FeH<sub>6</sub>LiLu (space group F-43m) by ML-HSE => high-frequency dielectric constant 4.80
SmAcBe2O5 (space group Cc) by ML-PBE0 => high-frequency dielectric constant 3.81
Rb<sub>4</sub>Te<sub>5</sub>Zn (space group Ibam) by ML-r²SCAN => optical dielectric constant calculated with r2SCAN 5.11
Ca<sub>2</sub>OP<sub>2</sub>Sr<sub>2</sub> (space group I4/mmm) by ML-r²SCAN and r²SCAN+rVV10 => high-frequency dielectric constant 6.37